# Properties predicted by machine learning for real and hypothetical materials

Crystal, Space group, Functional, Interband ε2 (0.5 eV)
trigonal Sr₃Mn₂GaO₉, #164, ML-r2SCAN+U, 4.07
orthorhombic La₂RhIrIn₄, #38, ML-r2SCAN, 45.3
orthorhombic BaNi₂Ga₅, #71, ML-r2SCAN, 42.8
orthorhombic Pd₆Ag₅Bi, #71, ML-r2SCAN, 65
trigonal Hf₄AlC₂, #162, ML-r2SCAN, 32.3
Ta3NbNi32, I4/mmm, ML-r2SCAN, 103
MgZr4Zn, P4/mmm, ML-r2SCAN, 56
TaCo4Y2Ge, P4/mmm, ML-r2SCAN, 23.4
CaPbVF, P4/nmm, ML-r2SCAN, 10.0
orthorhombic ZnAu₃, #47, ML-r2SCAN, 71
TaTi2NiIr4Pt3, P63/mmc, ML-r2SCAN, 47
cubic Mo₆IrAl, #200, ML-r2SCAN, 118